Estimated by a model fitted to DFT

Crystal; Symmetry; System; Method; Remark; Result
theta-Al2O3; C2/m; Si on O's site next to W on Al's site; estimated HSE; shallow levels aren't counted; trap level Et − Ev (1-/0) 4.63 eV
monoclinic Ga2O3; -; pair made of a sodium interstitial and a copper interstitial; surrogate HSE; shallow levels aren't counted; trap level Et − Ev (0/2+) 3.69 eV
polar orthorhombic HfO2; Pca21; pair made of a chromium interstitial and sodium on the hafnium site; ML-HSE; shallow levels aren't counted; trap level Et − Ev (2-/1-) 3.76 eV
4H-SiC; P63mc; pair made of a vacancy on the silicon sublattice and bismuth on the silicon site; ML-HSE; shallow levels aren't counted; trap level Et − Ev (3-/2-) 2.64 eV